Task: estimate the ML-HSE06 + SOC result for the Si0.25Ge0.6875Sn0.0625/Si1−xGex (x = 0.8125) interface, pseudomorphic on Si0.03125Ge0.96875(001) (remark: this method failed a lab check).
Answer: VBM of Si0.25Ge0.6875Sn0.0625 relative to Si0.1875Ge0.8125 0.03 eV